Machine-learning estimates for real and hypothetical materials (not calculations)

Calculations on TaAl12H45Rh2 in P4/mmm with ML-r2SCAN meta-GGA yield a B0 of 39.5 GPa.
Calculations on HoRuNi2O6 in R3 with ML-r2SCAN meta-GGA yield a B0 of 181 GPa.
Calculations on rhombohedral Be5PoSe4 in No. 160 with ML-r²SCAN+rVV10 yield a B0 of 73 GPa.
Calculations on trigonal ZrMo2TcGa3Al17 in No. 149 with ML-r2SCAN meta-GGA yield a B0 of 124 GPa.